Calculated results with some random noise added

formula	system	theory	binding energy with pair and constituents neutral [eV]
wurtzite GaN	complex of O at a site normally held by N and S at a site normally held by N at nearest-neighbour separation	approximate HSE06	-0.48